Neither calculated nor measured, every value below is a machine-learned model's estimate of what the named method would find. Some random noise has been added.

Method: surrogate DFT (r2SCAN); property: relaxed separation work; structure: Nb(110) bonded to MgTiO$_{3}$(10$\bar{1}$4) (ilmenite type) with C at a dose of 4.0e14 cm^-2 in between (remark: not checked against measurements); value: 1.4 J/m².
Applied to a layer of Ag(111) on a substrate of Ti-terminated Ti$_{2}$AlC(0001) (211 MAX type) with S impurities at 7.8e14 cm⁻² sandwiched between them (remark: this method has passed no lab check, and failed one on pairs that react), surrogate r2SCAN+rVV10 gives the relaxed separation work (lower of the values for leaving the impurity on the film or on the substrate) as 0.8 J/m².
Going by surrogate DFT (r2SCAN), the work of adhesion (energy per area to part the interface into relaxed surfaces, leaving the impurity where the energy is lower) for a film of Cu(111) on AlF$_{3}$(01$\bar{1}$2) (rhombohedral trifluoride type) with F at 12.5 atoms per nm² at the interface (remark: not checked against measurements) should be 0.57 J/m².
Based on surrogate DFT (r2SCAN), the relaxed work of separation for a film of CoAl(110) on ZrO$_{2}$($\bar{1}$11) (baddeleyite structure) with B impurities at 8.3e14 cm⁻² at the interface (remark: not checked against measurements) is estimated at 1.16 J/m².
Next is TiN(001) deposited over 0.56 ML of Mg on Y$_{2}$O$_{3}$(110) (bixbyite type) (remark: this method failed a lab check: a work of adhesion's change between two substrates), where surrogate r2SCAN+rVV10 puts the relaxed work of separation (cost per unit area of detaching the film, with the impurity on the more favourable face) at about 1.2 J/m².
Using surrogate DFT (r2SCAN), we find that the relaxed adhesion energy (work per area to split the interface, minimized over which surface keeps the impurity) for the Au(001)/IrSi(011) (MnP type) junction incorporating O at an areal density of 11.1 nm^-2 (remark: not checked against measurements) is about 0.19 J/m².
When the Na(110)/BaO(001) (rock salt type) interface after the addition of 8.2 C atoms per square nanometre (remark: not checked against measurements) is treated with surrogate DFT (r2SCAN), the relaxed separation work is 0.8 J/m².
[surrogate r2SCAN+rVV10] The impurity-modified work of separation for a film of W(110) on Sc$_{2}$O$_{3}$(110) (bixbyite type) with 7.3 atoms of O per square nanometre at the interface (remark: this method failed a lab check: a work of adhesion's change between two substrates) is 1.6 J/m².
System: Mo(110) in contact with C-terminated W$_{2}$C(110) (ζ-Fe2N type) across an interface containing C impurities at 6.3e14 cm⁻² (remark: this method has passed no lab check, and failed one on pairs that react); functional: surrogate r2SCAN+rVV10; film-substrate work of separation (including relaxation, with the impurity remaining on the surface where it is more stable): 3.3 J/m².
When the interface between Ag(111) and WB(112) (α-MoB type) containing 3.5 Ti atoms per square nanometre (remark: not checked against measurements) is treated with surrogate DFT (r2SCAN), the relaxed work of separation (cost per unit area of detaching the film, with the impurity on the more favourable face) is 2.15 J/m².
The relaxed separation work that surrogate r2SCAN+rVV10 assigns to the TiAl(101)/Hf-terminated SrHfO$_{3}$(101) (orthorhombic perovskite type) stack with Zr at 0.90 monolayer coverage between the layers (remark: this method failed a lab check: a work of adhesion's change between two substrates) is 2.0 J/m².
Next is Nb(110) on HfO$_{2}$(210) (polar orthorhombic hafnia structure) with 7.9e14 C atoms per square centimetre trapped beneath the film (remark: not checked against measurements), where surrogate DFT (r2SCAN) puts the film-substrate work of separation (including relaxation, with the impurity remaining on the surface where it is more stable) at about 0.93 J/m².
